Q: What does ML-DFT (r2SCAN) give for rhombohedral InScS3 (R3c)?
A: The lattice contribution to the thermal conductivity at 300 K (directional average, single isotope per element, r2SCAN + BTE) is 3.6 W/(m K).

Task: estimate the ML-DFT (r2SCAN) result for a RhBi contact on InAlP2(110).
Answer: γ_int 0.37 J m⁻²

Q: What does ML-DFT (r2SCAN) give for a (001)-oriented surface of monoclinic TaNdO4 (P21/c) (remark: 4f levels left out)?
A: The ionization potential (IP) is 6.19 eV.

Task: estimate the ML-r2SCAN+rVV10 with HSE06 band edges result for rhombohedral InSe(0001) with a Ti3Al(0001) overlayer (remark: this method failed a lab check).
Answer: φBn 0.67 eV

Q: What does ML-DFT (r2SCAN) give for tetragonal NbLi4RbO5 (I-4m2)?
A: The mh* is 3.04 mₑ.

Task: estimate the ML-hybrid DFT (HSE06) result for amorphous Al67La27Ta6 oxide (remark: a learned potential made the glass).
Answer: estimated Eg (with band tails) 5.32 eV

Q: What does ML-DFT (r2SCAN) give for orthorhombic SrGe7N10 (Pnna)?
A: The mh* is 3.6 mₑ.

Q: What does ML-r2SCAN+U give for monoclinic FeCuF5 (P21/c) (remark: without LO-TO splitting)?
A: The highest phonon wavenumber at q = 0 (without LO–TO splitting) is 622 cm-1.

Q: What does ML-r2SCAN+rVV10 give for orthorhombic BeZnTe2 (Pmn21) (remark: without LO-TO splitting)?
A: The highest phonon wavenumber at q = 0 (without LO–TO splitting) is 480 cm-1.

Q: What does ML-r2SCAN+rVV10 give for CuZn(110) on TeO2(101) (paratellurite structure) (remark: this method failed a lab check)?
A: The ideal work of separation (W_sep) is 0.74 J m⁻².

Task: estimate the ML-DFT (r2SCAN) result for Ba10Al9Ag10Sn6 (Immm).
Answer: enthalpy of formation -0.42 eV per atom

Task: estimate the ML-r2SCAN+rVV10 result for a MoP2(111)/NiB(111) junction, fit 3 (remark: this method failed a lab check).
Answer: separation work 2.60 J m⁻²

Q: What does ML-r2SCAN+rVV10 with HSE06 band edges give for Sr3As4(010) with a TaTe4(110) overlayer (remark: this method failed a lab check)?
A: The φBn is 0.67 eV.

Q: What does ML-DFT (r2SCAN) give for trigonal ScAgAsO6 (P-31c) (remark: without LO-TO splitting)?
A: The highest phonon wavenumber at q = 0 (without LO–TO splitting) is 685 cm-1.

Q: What does ML-DFT (r2SCAN) give for CsCd(CO3)F (P-6c2)?
A: The mh* is 5.8 mₑ.

Task: estimate the ML-DFT (r2SCAN) result for a (001)-oriented surface of tetragonal PdCo3 (P4/nmm).
Answer: E_surf 1.55 J m⁻²